Estimates, from a fitted model

# ML-estimated high-frequency dielectric constant; ML-estimated melting temperature [K]
N₅Nb₃ (space group Imm2), 13.1, 2100
IF, 4.41, 350
As₂GeS₆, 6.1, 680
Cd1.03Ru0.084Si0.54Ag2.1Ge0.336O4 (space group I-4), 4.24, 1200
Fe₀.₈Cu₀.₂Cr₂O₄, 5.3, 2100
H₄O₅Te, 2.89, 580
Mg₀.₃₉Ta₁.₆₁Pb₁.₈₃O₆.₃₉, 5.5, 1500
HgI₁.₉Br₀.₁, 5.4, 570
CaBr₀.₄I₁.₆, 3.49, 1000
GeKS₇Y₃ (space group P6₃), 5.7, 1500
I₄Se, 8.1, 380
Rb₀.₄Cs₀.₆F, 2.14, 950
Ca₂N₉P₃Ti₂, 5.6, 1600
C₃H₆K₂Na, 2.49, 520
Cl₃Co (space group Pnma), 4.39, 510
H₃NaNi, 7.3, 810
F₅KSn, 1.94, 880
Eu₂O₉Ta₃, 5.4, 2200
Hg₃Se₇Te₂, 11.2, 700
Ag₂HfS₄Zn, 6.0, 1300
HgO₄Sb₂ (space group Fd-3m), 4.76, 840
Al₂InN₃, 4.74, 2200
Zr0.04Ti0.96PbO3, 5.8, 1400
As₃Mg₂NSi₂, 7.8, 1300